Machine-learning estimates for real and hypothetical materials (not calculations).

## Ga4 P12 Si2 Sn3 Zn2 (P2₁, #4), Si vacancy (V_{Si}), growth conditions giving the lowest defect formation energy
ML-r2SCAN+rVV10 with HSE06 band edges results
remark: further charges may be stable
formation energy with the Fermi level at midgap: 1.6 eV

## CdZnSe2 (P-4m2), Cd on Zn's site, in the growth that favours it most
ML-r2SCAN with HSE06 band edges results
remark: further charges may be stable
formation energy with the Fermi level at midgap: 0.0 eV

## Cu2 S1 Si1 Te3 Zn1 (Cm, #8), Mn substitutional on Si (Mn_{Si})
an ML model of the study of a defect (r2SCAN, against HSE06's band edges) results
remark: further charges may be stable
E_form (mid-gap Fermi level, growth conditions favoring the defect): 0.5 eV

## Mg2 N3 V1 (Cmc2₁, #36), vanadium vacancy (Vac_{V}), growth conditions giving the lowest defect formation energy
ML-r2SCAN with HSE06 band edges results
remark: further charges may be stable
formation energy with the Fermi level at midgap: 6.2 eV

## Al1 O4 Ta1 (C2/m, #12), W substitutional on Ta (W_{Ta}), growth conditions giving the lowest defect formation energy
ML-r2SCAN with HSE06 band edges results
remark: further charges may be stable
formation energy with the Fermi level at midgap: -0.1 eV

## In1 S3 Sb1 (Pnma, #62), As interstitial defect (Asᵢ), growth conditions giving the lowest defect formation energy
ML-r2SCAN+rVV10 with HSE06 band edges results
remark: further charges may be stable
formation energy with the Fermi level at midgap: 1.0 eV

## O4 Se1 Te1 (Cc, #9), H interstitial defect (Hᵢ), growth conditions giving the lowest defect formation energy
ML-r2SCAN with HSE06 band edges results
remark: further charges may be stable
formation energy with the Fermi level at midgap: 0.8 eV

## MgPtO3 (Pnma), Mg on Pt's site
an ML model of the study of a defect (r2SCAN, against HSE06's band edges) results
remark: further charges may be stable
E_form (mid-gap Fermi level, growth conditions favoring the defect): 1.1 eV